According to ML-r²SCAN, tetragonal Ag₂BeSiS₄ (I-42m) has an average electron effective mass of 0.3 m₀.
According to ML-r²SCAN, (ZnO)₀.₈₁₈(MgO)₀.₁₇₂(In₂O₃)₀.₀₁ glass (remark: a learned potential made the glass) has a zero-frequency dielectric constant of 12.